In place of calculations or measurements, all entries below give a machine-learned model's estimate of what the named method would yield. Some random noise has been added.

With the surrogate DFT-r2SCAN functional, the dopant segregation energy (positive if the dopant prefers the semiconductor interior to every interface site) for PtGe2 on Si (100) with interstitial Nb at the interface (remark: an idealized interface) works out to -1.92 eV.
The relaxed adhesion energy (work per area to split the interface, minimized over which surface keeps the impurity) that surrogate r2SCAN+rVV10 assigns to CoSi2 (111) (fluorite type) covered first with 4.9e14 N atoms per square centimetre and then with AgMg (110) (remark: this method has passed no lab check, and failed one on pairs that react) is 2.7 J m-2.
For the separation energy per unit area (after relaxation, impurity kept on the side that minimizes the energy) for Ni (111) bonded to Si3N4 (0001) (α-silicon nitride structure) with F impurities at 1.3e15 cm⁻² in between (remark: not checked against measurements), the surrogate DFT-r2SCAN value is about 1.4 J m-2.
The surrogate DFT-HSE06 functional places the complex binding energy for neutral defects (energy cost of separating the pair) for Sb on Ge's site next to interstitial Cu in zinc-blende SiGe (F-43m, an ordered alloy) at 0.1 eV.
Question: For MgO (001) (rock salt type) covered first with S impurities at 5.7e14 cm⁻² and then with Nb (110) (remark: this method failed a lab check: a work of adhesion's change between two substrates), what is the relaxed separation work in surrogate r2SCAN+rVV10? Answer: about 0.7 J m-2.
For the interfacial work of separation of the Ag (001)/TaSi2 (0001) (C40 type) junction incorporating Cl at a dose of 3.0e14 cm^-2 (remark: not checked against measurements), surrogate DFT-r2SCAN yields 0.30 J m-2.
System: interstitial Na in the interfacial region of YGa6/Si (100) (remark: an idealized interface); functional: surrogate DFT-r2SCAN; segregation energy per atom (most stable interface position minus a position inside the semiconductor): -1.61 eV.
